Estimates, from a fitted model

> what's the room-temperature ML-estimated Debye characteristic temperature of LaGeRh?
240 K
> what's the room-temperature ML-estimated bulk modulus of DyLiGe2?
100 gigapascals
> what's the room-temperature ML-estimated band-gap energy of Ag1.36Cu1.64PS4?
2.5 eV
> what's the room-temperature ML-estimated volume per atom of Sr2Lu5H2O11?
13.1 Å³/atom
> what's the room-temperature ML-estimated lattice constant a of Ce2Ge2Sc (P4/mbm)?
6.88 Å
> what's the room-temperature ML-estimated heat conductivity of Mg3TlPSe6?
0.85 W/(m K)
> what's the room-temperature ML-estimated rigidity modulus of MnSi2?
116 GPa
> what's the room-temperature ML-estimated formation enthalpy of K2W3O10?
-2.26 eV per atom